## amorphous 30.6Al₂O₃-50.7SiO₂-18.7Y₂O₃ (mol%)
ML-r²SCAN with HSE06's shift results
remark: a learned potential made the glass; this method failed a lab check
estimated Tauc bandgap E_g: 6.3 eV

## amorphous Al₀.₆₁Ta₀.₃₉O₁.₄₉₄N₀.₂₆₄
ML-r²SCAN with HSE06's shift results
remark: a learned potential made the glass; this method failed a lab check
estimated Tauc bandgap E_g: 4.2 eV

## amorphous 79ZnO-21TiO₂ (mol%)
ML-r²SCAN with HSE06's shift results
remark: a learned potential made the glass; this method failed a lab check
estimated Tauc bandgap E_g: 3.3 eV

## amorphous 55.8CaO-21.2B₂O₃-23SiO₂ (mol%)
ML-r²SCAN with HSE06's shift results
remark: a learned potential made the glass; this method failed a lab check
estimated Tauc bandgap E_g: 6.4 eV

## amorphous 23.5La₂O₃-28.4TiO₂-27.2SnO₂-21SiO₂ (mol%)
ML-r²SCAN with HSE06's shift results
remark: a learned potential made the glass; this method failed a lab check
estimated Tauc bandgap E_g: 4.5 eV

## amorphous Si₀.₆Ca₀.₄O₁.₄₆N₀.₀₉₃
ML-r²SCAN with HSE06's shift results
remark: a learned potential made the glass; this method failed a lab check
estimated Tauc bandgap E_g: 6.0 eV

## amorphous Ge₆₆Se₁₈Te₁₆
ML-r²SCAN with HSE06's shift results
remark: a learned potential made the glass; this method failed a lab check
estimated Tauc bandgap E_g: 0.4 eV

## amorphous 66HfO₂-32WO₃-2SiO₂ (mol%)
ML-r²SCAN with HSE06's shift results
remark: a learned potential made the glass; this method failed a lab check
estimated Tauc bandgap E_g: 4.2 eV